Surrogate-model predictions

I4/m Nb5Se4(100) on P212121 ZnO2H2(101); ML-estimated r2SCAN+rVV10 (remark: this method failed a lab check: work of separation); work of separation per unit area 0.87 J m⁻²
Sr-terminated SrZrO₃(010) with a Ni(001) overlayer; ML-estimated r2SCAN+rVV10 (remark: this method failed a lab check: a work of adhesion's change between two substrates); interface separation energy 1.45 J m⁻²
BaZnF₄(010) [Cmc2₁]/BaZrO₃(100) [Pm-3m] stack; ML-estimated r2SCAN+rVV10; work of separation per unit area 1.04 J m⁻²
Pt₂Si₃(0001) [P6₃/mmc]/Ti₂GaN(0001) [P6₃/mmc] stack; ML-estimated r2SCAN+rVV10; work of separation per unit area 4.42 J m⁻²
RbSmO₂(0001) [R-3m]/6H SiC(0001)B stack; ML-estimated r2SCAN+rVV10; work of separation per unit area 0.83 J m⁻²
CrB(021) [Cmcm]/TaB(010) [Cmcm] stack; ML-estimated r2SCAN+rVV10; work of separation per unit area 6.18 J m⁻²
CoGa₃(001) [P4₂/mnm]/Ni(111) [Fm-3m] stack; ML-estimated r2SCAN+rVV10; work of separation per unit area 3.43 J m⁻²
R-3m Ba3P2O8(0001) on F-43m SiGe(110); ML-estimated r2SCAN+rVV10; work of separation per unit area 0.32 J m⁻²
InSe(0001) [P-6m2]/TlBr(110) [Pm-3m] stack; ML-estimated r2SCAN+rVV10; work of separation per unit area 0.26 J m⁻²
TiB(001) [Pnma]/TiB₂(10-11) [P6/mmm] stack; ML-estimated r2SCAN+rVV10; work of separation per unit area 3.79 J m⁻²
GeO₂(10-11) [P3₁21]/Cs₂TeCl₆(100) [Fm-3m] stack; ML-estimated r2SCAN+rVV10; work of separation per unit area 0.28 J m⁻²
ScAl₃(100) [Pm-3m]/MoN(10-10) [P6₃mc] stack; ML-estimated r2SCAN+rVV10; work of separation per unit area 3.43 J m⁻²
Ru(10-10) [P6₃/mmc]/BaPd(111) [Cmcm] stack; ML-estimated r2SCAN+rVV10; work of separation per unit area 2.64 J m⁻²
P21/m Ir4Si5(001) on I-4 InPS4(100); ML-estimated r2SCAN+rVV10 (remark: this method failed a lab check: work of separation); work of separation per unit area 1.1 J m⁻²
I4/mmm Ca4Sb2O(001) on Pnma LaRhO3(001); ML-estimated r2SCAN+rVV10; work of separation per unit area 1.44 J m⁻²
Ta(110) on TiSi(210) (FeB structure); ML-estimated r2SCAN+rVV10 (remark: this method has passed no lab check, and failed one on pairs that react); interface separation energy 4 J m⁻²
WB₂(0001) [P6₃/mmc]/Si₃N₄(0001) [P6₃/m] stack; ML-estimated r2SCAN+rVV10 (remark: this method failed a lab check: work of separation); work of separation per unit area 3.79 J m⁻²
Pm-3m Ti3AlN(110) on P42/nmc HfO2(100); ML-estimated r2SCAN+rVV10 (remark: this method failed a lab check: work of separation); work of separation per unit area 2.65 J m⁻²
ZrB₁₂(111) [Fm-3m]/LaZn(111) [Pm-3m] stack; ML-estimated r2SCAN+rVV10; work of separation per unit area 4.07 J m⁻²
NbN(100) [Fm-3m]/Nb₆C₅(021) [C2/m] stack; ML-estimated r2SCAN+rVV10; work of separation per unit area 2.2 J m⁻²
Co₃O₄(110) [Fd-3m]/Sr₂Nb₂O₇(010) [Cmc2₁] stack; ML-estimated r2SCAN+rVV10; work of separation per unit area 1.24 J m⁻²
corundum-structured Ga₂O₃(0001) with a Ba(110) overlayer; ML-estimated r2SCAN+rVV10 (remark: this method failed a lab check: a work of adhesion's change between two substrates); interface separation energy 2.21 J m⁻²
YB₁₂(100) [Fm-3m]/Nb(110) [Im-3m] stack; ML-estimated r2SCAN+rVV10; work of separation per unit area 4.8 J m⁻²
SrPd₂(111) [Fd-3m]/Tm(0001) [P6₃/mmc] stack; ML-estimated r2SCAN+rVV10; work of separation per unit area 2.52 J m⁻²